Estimates, from a fitted model

La₂Co₂Te₂O₃? ML-estimated high-frequency dielectric constant is 6.1.

Mn₀.₁₂₃Fe₂.₃₃₇Al₀.₂₉O₄? ML-estimated high-frequency dielectric constant is 5.1.